Estimates, from a fitted model

ML-estimated average atomic volume [Å³]:
FSi4N9H5 = 10.72
Y2Ni2In = 20.3
ZnCrFeS4 = 18.26
Pr0.06Sc1.94AsTe = 22.9
BaC4F6 = 13.68
Cs3MnI5 = 47.9
NaCa4(BP2)3 = 20.4
FePCs6NO5 = 24.9
TiFe3H3O3F7 = 11.10
VAgIr2 = 14.42
KIn(SeO4)2 = 15.16
BH4C6O2Cl3 = 13.79
Ta0.2Zr0.8Si2 = 16.01
Nb3SCl7 = 22.0
K0.2Rb0.8Cu5S8 = 19.37
NdTe2P2O8 = 15.02
AgTe3H5Se2O = 18.84
Hg2Te5H15N3O19 = 11.43
Na2In2Te6Si = 33.7
BiSBr0.57Cl0.43 = 26.0
Cs2TeO3 = 25.9
EuMg7O12 = 10.47
TaSn3 = 22.9
NaPr2ZnO6 = 12.93
GaCuP2Se6 = 23.0
MgBi2MoSO10 = 13.55
BaYCuO2(BO3) = 12.36
Li4Yb6Al43 = 18.82
Yb7Pt3 = 27.1
SmTaGeO6 = 12.55
BaCeCo4O7 = 13.00
Eu0.1Ce0.9 = 35.2